# Machine-learning estimates for real and hypothetical materials (not first-principles results)

At the ML-DFT-HSE06 level, the (011) HfZrO₄ surface [Pm] (from the bulk band edges) shows an ionization potential (IP) of 7.4 eV.